# Machine-learning estimates for materials that may not exist (not first-principles results)

crystal & space group & functional & Abbe number V_d \\
\hline
Zn3V4(AsO4)6 & P-1, No. 2 & ML-r²SCAN+U shifted to the HSE06 gap & 29 \\
BaBiNbO6 & P-31c, No. 163 & ML-r²SCAN shifted to the HSE06 gap & 14 \\
KPb2Br5 & I4/mcm, No. 140 & ML-r²SCAN+rVV10 shifted to the HSE06 gap & 16 \\
MgZr(SeO4)3 & P4/nmm, No. 129 & ML-r²SCAN shifted to the HSE06 gap & 44 \\